{"formula": "germanium–Al₀.₂₅Ga₀.₇₅As₀.₅P₀.₅ heterointerface, pseudomorphic on Si₀.₄₃₇₅Ge₀.₅₆₂₅(001)", "xc": "ML-HSE06 + SOC", "remark": "this method failed a lab check", "valence-band offset (first layer minus the second layer) [eV]": 1.01}
{"formula": "GaAs0.5625Sb0.4375/In0.3125Al0.6875As0.1875P0.8125 on GaAs(001)", "xc": "ML-HSE06 + SOC", "remark": "this method failed a lab check", "valence-band offset (first layer minus the second layer) [eV]": 1.32}
{"formula": "Al0.0625Ga0.9375As0.4375Sb0.5625/Hg0.1875Cd0.8125S on InP(001)", "xc": "ML-HSE06 + SOC", "remark": "this method failed a lab check", "valence-band offset (first layer minus the second layer) [eV]": 1.59}
{"formula": "ZnS₁₋ₓTeₓ (x = 0.875)–In₀.₅Al₀.₅As₀.₈₁₂₅P₀.₁₈₇₅ heterointerface, pseudomorphic on InP(001)", "xc": "ML-HSE06 + SOC", "remark": "this method failed a lab check", "valence-band offset (first layer minus the second layer) [eV]": 0.29}
{"formula": "Hg0.1875Mg0.8125Se/InP on GaAs(001)", "xc": "ML-HSE06 + SOC", "remark": "this method failed a lab check", "valence-band offset (first layer minus the second layer) [eV]": -0.82}
{"formula": "AlAs₁₋ₓSbₓ (x = 0.8125)–indium phosphide heterointerface, pseudomorphic on Al₀.₈₁₂₅Ga₀.₁₈₇₅Sb(001)", "xc": "ML-HSE06 + SOC", "remark": "this method failed a lab check", "valence-band offset (first layer minus the second layer) [eV]": 0.31}
{"formula": "indium phosphide–AlP₁₋ₓSbₓ (x = 0.5625) heterointerface, pseudomorphic on Zn₀.₈₇₅Cd₀.₁₂₅Se(001)", "xc": "ML-HSE06 + SOC", "remark": "this method failed a lab check", "valence-band offset (first layer minus the second layer) [eV]": -0.49}
{"formula": "In₀.₆₂₅Ga₀.₃₇₅As₀.₁₂₅P₀.₈₇₅–indium phosphide heterointerface, pseudomorphic on Zn₀.₃₁₂₅Cd₀.₆₈₇₅Se(001)", "xc": "ML-HSE06 + SOC", "remark": "this method failed a lab check", "valence-band offset (first layer minus the second layer) [eV]": 0.19}